Estimates for ideal, clean interfaces

With ML-estimated r2SCAN+rVV10, we obtain for the Ta (110)/fcc Co (111) interface a work of separation W_sep of 4.9 J/m2.